{"formula": "BaSr3Y16O28", "sg": "C2/c", "xc": "ML-r²SCAN", "refractive index n": 1.92}
{"formula": "Mo2SeS3", "sg": "P3m1", "xc": "ML-HSE06, of the electrons alone, at long wavelengths", "refractive index n": 3.44}